Values estimated by a neural network for possibly hypothetical materials (not first-principles results).

ML-r2SCAN+rVV10 with HSE06 band edges run on I4/mcm Fe2B(101) on Fd-3m Si(100) (remark: this method failed a lab check) finished: electron Schottky barrier = 0.6 eV
ML-r2SCAN+rVV10 with HSE06 band edges run on Pd7Se4(100) contact to FeSe2(010), lattice match 3 (remark: this method failed a lab check) finished: electron Schottky barrier = 1.3 eV
ML-r2SCAN+rVV10 with HSE06 band edges run on Ti(0001) contact to Ag2BaS2(0001) (remark: this method failed a lab check) finished: electron Schottky barrier = -0.1 eV
ML-r2SCAN+rVV10 with HSE06 band edges run on Imm2 Cu2SnTe3(121) on R-3c InF3(0001) (remark: this method failed a lab check) finished: electron Schottky barrier = 1.1 eV
ML-r2SCAN+rVV10 with HSE06 band edges run on Pnma TiSi(210) on R-3m Bi2Te2Se(0001) (remark: this method failed a lab check) finished: electron Schottky barrier = -0.8 eV
ML-r2SCAN+rVV10 with HSE06 band edges run on TaTe4(100) contact to RbErS2(10-14) (remark: this method failed a lab check; 4f levels left out) finished: electron Schottky barrier = 2.5 eV
ML-r2SCAN+rVV10 with HSE06 band edges run on AlB2(10-12) contact to Bi2Se3O10(100) (remark: this method failed a lab check) finished: electron Schottky barrier = 1.5 eV
ML-r2SCAN+rVV10 with HSE06 band edges run on CuTe(001) contact to SiO2(001) [P4_12_12] (remark: this method failed a lab check) finished: electron Schottky barrier = 3.3 eV